Estimated by a model fitted to DFT

compound & system & functional & remark & result \\
\hline
diamond cubic Si & Cu–H defect pair (Cu_{i}–H_{i}) & ML-estimated HSE06 hybrid DFT & - & Eb ((Cu_{i}-H_{i})^{2+} formed from Cu_{i}^{+} + H_{i}^{+}, isolated defects minus complex) -0.21 eV \\
4H-SiC & As–K defect pair (As_{Si}–K_{C}) & estimated HSE06 hybrid DFT & shallow levels aren't counted & trap level Et − Ev (3+/2+) 0.34 eV \\